Estimates from a network trained on simulations for materials that may not exist

| Formula | Theory | Remark | Static dielectric constant |
|---|---|---|---|
| amorphous La60Ta29Al11 oxide | ML-r²SCAN | a learned potential made the glass | 21.7 |
| melt-quenched amorphous SiO2-TiO2-ZrO2 (molar ratio 76:16:8) | ML-r²SCAN | a learned potential made the glass | 5.49 |
| melt-quenched amorphous ZrO2–Ta2O5–BaO (62.9 mol% ZrO2, 25.8 mol% Ta2O5, 11.3 mol% BaO) | ML-r²SCAN | a learned potential made the glass | 20.3 |
| melt-quenched amorphous Nb2O5–ZrO2 (55 mol% Nb2O5, 45 mol% ZrO2) | ML-r²SCAN | a learned potential made the glass | 23.1 |
| amorphous Ga33S23Se29Te15 | ML-r²SCAN | a learned potential made the glass | 13.0 |
| amorphous Al55Zr25Zn20 oxynitride with 11% N | ML-r²SCAN | a learned potential made the glass | 13.5 |
| melt-quenched amorphous B0.59Al0.41O1.27N0.16 | ML-r²SCAN | a learned potential made the glass | 5.68 |
| melt-quenched amorphous WO3–ZrO2 (80 mol% WO3, 20 mol% ZrO2) | ML-r²SCAN | a learned potential made the glass | 11.7 |